Estimates, from a fitted model

ML-estimated coefficient of thermal conductivity [W/(m K)]
Tl9FeS6 is 0.486
Na$_3$PrAs$_2$ is 1.63
CsFeBi is 1.45
YFeSe2O is 1.95
YbYO is 3.60
Ca4ErAu3O10 is 1.92
Rb$_3$In$_2$Bi$_4$Sb$_7$ is 0.69
Al$_3$BC$_3$ is 14.7
Bi$_{0.75}$As$_{0.25}$ is 5.2
ScAgSi is 3.74
KTm(WO4)2 is 2.91
P$_{0.2}$As$_{1.8}$O$_3$ is 1.75
indium monoxide is 21.2
CsGd(WO$_4$)$_2$ is 2.52
H9Ga3V8O29 is 2.08
Ce$_2$CdTe$_2$O$_2$ is 1.58
Hf$_3$Ni$_3$P$_4$ is 6.2
Y0.8Ho0.2NiSb is 2.13
Sc$_6$NbBi$_2$ is 3.56
Fe$_{0.26}$Ga$_{1.74}$Te$_3$ is 1.68
Ti0.89Ta0.11S2 is 3.64
Zn$_{0.42}$Be$_{0.58}$Se is 9.1
Ti$_3$Pb$_2$P$_{0.8}$As$_{1.2}$ is 4.94
Ca$_{2.98}$Fe$_{0.02}$Al$_2$Si$_3$O$_{12}$H$_{0.28}$ is 6.1